Surrogate-model predictions

## 2H-WSe₂ in #194, P–Cr defect pair (P_Se–Crᵢ)
ML-predicted DFT-HSE06 results
complex binding energy for P_Se⁻¹ + Crᵢ⁺¹ -> (P_Se–Crᵢ)⁰ (> 0 is attractive): 0.72 eV

## hafnon (HfSiO₄), As–P defect pair (As_Hf–P_Si)
ML-predicted DFT-HSE06 results
complex binding energy for Fermi level in the middle of the gap (> 0 is attractive): 0.63 eV

## diamond (C), N–F defect pair (N_C–Fᵢ)
estimated DFT-HSE06 results
complex binding energy for N_C⁰ + Fᵢ⁻¹ -> (N_C–Fᵢ)⁻¹ (> 0 is attractive): 1.06 eV

## cubic Sc2O3 in Ia-3, La on Sc's site next to Sc on O's site
ML-predicted DFT-HSE06 results
complex binding energy for La_Sc⁻² + Sc_O⁻¹ -> (La_Sc–Sc_O)⁻³ (> 0 is attractive): 0.94 eV